These calculated values have been blurred a little, so none is exact

Crystal & Case & Functional & Remark & Result \\
\hline
monoclinic HfO2 & C_O-Li_i pair & approximate HSE06 & C_O–Li_i(+5) may not be converged & reaction energy gain for C_O(+4) + Li_i(+1) → C_O–Li_i(+5) -0.42 eV \\
monoclinic ZrO2 & nearest-neighbour configuration of substitutional Y on the Zr site and N occupying one O site & approximate HSE06 & N_O–Y_Zr(+6) has rearranged away from the named sites; the host may rearrange around N_O–Y_Zr(+6); N_O–Y_Zr(+6) may not be converged & transition level above valence band (+6/+4) 0.88 eV \\